These calculated values have been blurred a little, so none is exact

At the approximate HSE06 level, C occupying one O site as a nearest neighbour of Zn on the Al sublattice in α-Al2O3 shows a binding energy associated with C_O(+2) + Zn_Al(-1) → C_O–Zn_Al(+1) of 1.78 eV.
According to approximate HSE06, Ag at a Cd site paired with a vacancy on the Te site in zinc-blende CdTe (space group F-43m) has a neutral complex dissociation energy of 1.4 eV.